Estimated by a model fitted to DFT

Task: estimate the surrogate HSE06 result for an iron interstitial beside a Ga_Si substitution in zinc-blende SiGe (an ordered alloy) (remark: shallow levels aren't counted).
Answer: ε(+1/0) measured down from the conduction band edge 1.08 eV

Task: estimate the ML-predicted HSE06 result for the Sb_Ga-H_i complex in wurtzite GaN (P63mc).
Answer: binding energy (attraction positive) for Sb_Ga(+2) + H_i(-1) → Sb_Ga–H_i(+1) 1.56 eV

Q: What does ML-HSE06 give for Mg on the Hf site next to a K atom at an interstitial site in monoclinic HfO2?
A: The binding energy evaluated at the conduction band's bottom is 0.96 eV.

Q: What does ML-HSE06 give for a complex of interstitial Be and interstitial H in beta-Si3N4 (P63/m) (remark: shallow levels aren't counted)?
A: The transition level for +3/+1 relative to the VBM is 1.17 eV.

Q: What does surrogate r2SCAN give for interstitial Cr [+3] in germanium?
A: The migration enthalpy is 0.9 eV.

Q: What does ML-HSE06 give for Al on In's site next to Be on In's site in c-In2O3 (remark: shallow levels aren't counted)?
A: The ε(0/-1) above the valence band maximum is 1.33 eV.

Q: What does ML-predicted HSE06 give for the 1NN complex of one Sn atom in place of a host Ga atom with P on the Ga sublattice in cubic GaAs?
A: The binding energy (positive if they attract) (P_Ga(0) + Sn_Ga(+1) → P_Ga–Sn_Ga(+1)) is 0.21 eV.

Q: What does estimated HSE06 give for C on N's site next to interstitial Cr in orthorhombic Si2N2O?
A: The E_B (neutral) is 2.69 eV.

Task: estimate the ML-predicted HSE06 result for the Ca_La-Fe_Al complex in rhombohedral perovskite LaAlO3.
Answer: binding energy (attraction positive) for Ca_La(-1) + Fe_Al(+2) → Ca_La–Fe_Al(+1) 0.45 eV

Task: estimate the ML-estimated HSE06 result for C on O's site next to Lu on Al's site in alpha-Al2O3.
Answer: pair binding energy for a Fermi level at the valence band's top 0.17 eV

Task: estimate the estimated r2SCAN result for the -2 state of Ti on Zn moving with a neighbouring V_Zn in zinc-blende ZnS.
Answer: migration barrier 1.57 eV

Q: What does surrogate HSE06 give for Mg on the Sn sublattice and Hf on the Sn sublattice side by side in alpha-SnO?
A: The neutral binding energy is 0.08 eV.